Calculated results with some random noise added

| compound | space group | system | method | remark | transition level below conduction band (-1/-3) [eV] |
|---|---|---|---|---|---|
| HfZrO<sub>4</sub> (hafnium zirconate) | #7 | F–O defect pair (F<sub>O</sub>–O<sub>i</sub>), atomically ordered alloy | approximate hybrid DFT (HSE06) | F_O–O_i(-1) has rearranged away from the named sites; the host may rearrange around F_O–O_i(-3) | 0.27 |